A fitted model's guesses for possibly hypothetical materials (not first-principles results).

CuNi4Al3 (space group R-3m) by ML-r²SCAN → width of hyperbolic range 0.000 eV
Ca2Rh4ZnSi3 (space group P-4m2) by ML-r²SCAN → width of hyperbolic range 0.000 eV
Ca2PtAl3 (space group P6_3/mmc) by ML-r²SCAN → width of hyperbolic range 0.000 eV
Sr3YbZn29Rh3 (space group P4/mmm) by ML-r²SCAN → width of hyperbolic range 0.000 eV
ThRhIn (space group P-62m) by ML-r²SCAN → width of hyperbolic range 0.000 eV
Ti4Al6Si6NiAu3 (space group Pmmm) by ML-r²SCAN → width of hyperbolic range 0.000 eV
Co3IrGe4 (space group Pm) by ML-r²SCAN → width of hyperbolic range 0.024 eV
TiMoSi (space group P-62m) by ML-r²SCAN → width of hyperbolic range 0.000 eV
Ti3PtRhIrGa3 (space group P2_1) by ML-r²SCAN → width of hyperbolic range 0.000 eV
Mg2Cu3Ga (space group Fmmm) by ML-r²SCAN → width of hyperbolic range 0.000 eV
Mo6Co5Si7 (space group Cmcm) by ML-r²SCAN → width of hyperbolic range 0.000 eV
HoYAu5Ga2 (space group P4/mmm) by ML-r²SCAN → width of hyperbolic range 0.000 eV
MgNi2Si (space group R-3m) by ML-r²SCAN → width of hyperbolic range 0.048 eV
V3Co3Mn2 (space group Pmmm) by ML-r²SCAN → width of hyperbolic range 0.000 eV
YTi2CoAu (space group I4mm) by ML-r²SCAN → width of hyperbolic range 0.000 eV
In3CrIr2 (space group P4/mmm) by ML-r²SCAN → width of hyperbolic range 0.000 eV